Approximate values from a learned model for materials that may not exist (not calculations)

ML-r2SCAN meta-GGA predicts that La4AsTe7 [P-4m2] has a C44 of 31.1 GPa. ML-r2SCAN meta-GGA gives O<sub>6</sub>TeTl<sub>2</sub> [P321] a C44 of 49.0 GPa. ML-r2SCAN+rVV10 predicts that BaO<sub>8</sub>Sr<sub>3</sub> [Cmmm] has a C44 of 35.5 GPa. ML-r2SCAN+rVV10 gives SeSr<sub>2</sub>Te [P4/mmm] a C44 of 16.7 GPa.